# Machine-learning estimates for real and hypothetical materials (not first-principles results)

C18H13IMo2O2 (P-1, no. 2) | ML-HSE06 | estimated band gap in the presence of spin-orbit coupling: 2.60 eV
YAs5(P2Se6)3 (Pc, no. 7) | ML-HSE06 | estimated band gap in the presence of spin-orbit coupling: 1.99 eV